# Surrogate-model predictions for materials that may not exist (not calculations)

ML-DFT (r2SCAN) run on Tl2WO4 (thallium tungstate) (No. 5) finished: low-frequency dielectric constant = 16.6
ML-HSE06 + spin-orbit coupling run on junction between AlAs1−xPx (x = 0.4375) and In0.5625Ga0.4375As0.3125P0.6875, pseudomorphic on GaAs(001) (remark: this method failed a lab check) finished: conduction band offset E_c(In0.5625Ga0.4375As0.3125P0.6875) − E_c(AlAs0.5625P0.4375) = 0.02 eV
ML-DFT (r2SCAN) run on Ti4VAl5 (No. 123) finished: estimated bandgap = 0.00 eV
ML-HSE06 + spin-orbit coupling run on junction between In0.1875Al0.0625Ga0.75As and InxAl1−xP (x = 0.375), pseudomorphic on GaAs(001) (remark: this method failed a lab check) finished: conduction band offset E_c(In0.375Al0.625P) − E_c(In0.1875Al0.0625Ga0.75As) = 0.17 eV
ML-DFT (r2SCAN) run on Ag (silver), dilute Cr dopant finished: enthalpy of dissolution of the solute from its elemental form = 0.70 eV
ML-r2SCAN+rVV10 run on Al(110)/monolayer SnSe finished: unrelaxed work of adhesion = 1.04 J m-2
ML-r2SCAN+rVV10 run on Th16H22Fe3N2O20P4 (No. 2) finished: G-modulus = 53 GPa
ML-r2SCAN with HSE06 band edges run on CuGeAsS (No. 160), point defect N_S (remark: further charges may be stable) finished: (0/-) charge transition level above the VBM = 0.03 eV
ML-r2SCAN with HSE06's shift run on amorphous Te39B33As28 (remark: a learned potential made the glass; this method failed a lab check) finished: estimated optical gap E_opt from Tauc extrapolation = 1.09 eV
ML-DFT (r2SCAN) run on amorphous SiO2/HfO2 with an oxide layer of 75% Sr and 25% Ta (remark: a learned potential made the glass; this method failed a lab check; the HfO2 is largely crystalline) finished: gate threshold voltage shift = -0.932 V
ML-DFT (r2SCAN) run on ScGaN2 (No. 33) finished: Tr(κ_L)/3 of the isotopically pure material at 300 K (BTE, r2SCAN functional) = 34 W m⁻¹ K⁻¹
ML-DFT (r2SCAN) run on Zn2ZrTe4 (No. 122), temperature: 300 finished: Tr(κ_L)/3 of the isotopically pure material at 300 K (BTE, r2SCAN functional) = 2.47 W m⁻¹ K⁻¹